Estimated by a model fitted to DFT

formula	space group	case	theory	remark	result
c-Si	-	Te-on-Si substitution adjacent to interstitial Cu	ML-estimated HSE06	-	binding energy (Fermi level at mid-gap) -0.02 eV
monoclinic HfO2	-	single Al atom replacing Hf directly beside substitutional Li on the Hf site	ML-estimated HSE06	-	binding energy (positive if they attract) (Al_Hf(-1) + Li_Hf(-1) → Al_Hf–Li_Hf(-2)) 0.87 eV
wurtzite GaN	P63mc	substitutional W on the Ga site next to Cl substituting for N	ML-HSE06	-	stabilization energy of the pair in Cl_N(+2) + W_Ga(0) → Cl_N–W_Ga(+2) 0.57 eV
alpha-BeO	-	Sr_Be substitutional defect paired with a single Be vacancy at nearest-neighbour distance	ML-estimated HSE06	shallow levels aren't counted	ε(+1/0) above the valence band maximum 1.29 eV
ZrO2	P21/c	migration of interstitial titanium, monoclinic, charge +3	ML-estimated HSE06	-	migration barrier 2.33 eV
CuAu-I ordered InGaAs2	P-4m2	Zn_In substitutional defect directly beside Re substituting for Ga, an ordered alloy	ML-HSE06	-	binding energy of the 0 complex 0.29 eV
2H-AlN	-	vacancy left by a missing Al atom next to Sb occupying one Al site	estimated HSE06	-	binding energy (positive if they attract) (Sb_Al(+2) + v_Al(-1) → Sb_Al–v_Al(+1)) 1.91 eV
bixbyite In2O3	Ia-3	complex of a Be atom at an interstitial site and a Cr_i interstitial	ML-predicted HSE06	-	binding energy for E_F pinned at the host's own trapped hole's level -1.58 eV
zinc-blende CdTe	-	0 state of Mn_Cd bound to a nearest-neighbour Cd vacancy	ML-estimated r2SCAN	-	migration barrier 1.41 eV
Sc2O3	-	Pt_i [+2], bixbyite	surrogate r2SCAN	-	energy barrier for diffusion (excluding formation) 1.88 eV
beta-Ga2O3	C2/m	silver at a gallium site beside a silver atom occupying a gallium site	surrogate HSE06	shallow levels aren't counted	thermodynamic -1/-2 level above the valence band 1.95 eV
diamond-cubic Ge	-	first-neighbour pair formed by the Sb_Ge substitutional defect and an extra Fe atom between lattice sites	estimated HSE06	-	energy lowering upon pairing, Sb_Ge(+1) + Fe_i(0) → Sb_Ge–Fe_i(+1) 0.02 eV
4H-SiC	-	Ga-on-C substitution and the Co interstitial on neighbouring sites	ML-estimated HSE06	-	fixed-charge binding energy for Ga_C(-1) + Co_i(0) → Ga_C–Co_i(-1) 0.42 eV
α-quartz GeO2	P3121	vacancy left by a missing Ge atom adjacent to Ti on the Ge sublattice	ML-estimated HSE06	-	complex binding energy, Ti_Ge(0) + v_Ge(-4) → Ti_Ge–v_Ge(-4) 0.83 eV
bulk hexagonal BN	-	complex of beryllium in place of one boron atom and a K_i interstitial	estimated HSE06	-	binding energy in the neutral charge state 6.25 eV
zinc-blende InP	F-43m	vacant In site paired with interstitial Cl	ML-HSE06	-	binding energy with the Fermi level at the valence band's top 1.5 eV
hexagonal La2O3	-	silver atom occupying a lanthanum site paired with a missing lanthanum atom	ML-estimated HSE06	-	energy released by the reaction Ag_La(-2) + v_La(-3) → Ag_La–v_La(-5) -0.49 eV
molybdenite (MoS2)	P63/mmc	substitutional indium on the molybdenum sublattice next to substitutional lithium on the molybdenum sublattice	estimated HSE06	-	binding energy (positive if they attract) (In_Mo(-1) + Li_Mo(-1) → In_Mo–Li_Mo(-2)) 0.54 eV
Al2O3	R-3c	interstitially diffusing Mn in the 0 charge state, corundum	ML-estimated r2SCAN	-	migration energy 2.36 eV
zinc-blende ZnTe	-	Cu on Zn's site next to S on Te's site	surrogate HSE06	-	Fermi-level-dependent binding energy at mid-gap 0.16 eV
α-quartz SiO2	-	Be_i defect with substitutional Sn on the Si site as its nearest neighbour	surrogate HSE06	-	binding energy of the pair in charge state +2 0.24 eV
tetragonal SrTiO3	I4/mcm	1NN complex of one Na atom in place of a host Ti atom with Te substituting for O	estimated HSE06	shallow levels aren't counted	ε(-1/-3) − E_V 1.76 eV
SnO2	P42/mnm	Y on Sn moving with a neighbouring V_Sn in charge state -5, rutile	ML-r2SCAN	-	rate-limiting migration barrier 2.78 eV
ZnS	F-43m	0 state of interstitial Co, zinc-blende	ML-r2SCAN	-	rate-limiting migration barrier 0.39 eV